# Estimates from a network trained on simulations for possibly hypothetical materials (not first-principles results)

[ML-HSE] Y₃BO₆ (Cmc2₁, No. 36), neutral vacant O site (Va(O)), O-rich: formation energy = 6.6 eV
[ML-r2SCAN with HSE06 band edges] ScTe₅ (P2₁/c, No. 14), interstitial Te (Teᵢ), in the growth that favours it most (remark: further charges may be stable): formation energy with Fermi level in mid gap = 1.0 eV
[ML-r²SCAN] LaGdO₃ (P31m, No. 157): hole mass = 3.1 m_e
[ML-r2SCAN+U+rVV10] Mn₃F₈·12H₂O (P1̄, No. 2): bulk modulus = 28 GPa
[ML-HSE06 + spin-orbit coupling] junction between HgₓCd₁₋ₓSe (x = 0.1875) and HgₓCd₁₋ₓSe (x = 0.25), coherently strained to (001)-oriented InAs (remark: this method failed a lab check): hole barrier from the first layer into the second = 0.0 eV
[ML-r²SCAN] Tl₂In₄GeSe₈ (P2₁, No. 4): shear modulus = 10 GPa
[ML-r²SCAN] Zr₄₈In₁₅Sb (P1, No. 1): bulk modulus = 98 GPa
[ML-r²SCAN] W host with As solute at T = 400 K: free energy of segregation to grain boundaries = -1.9 eV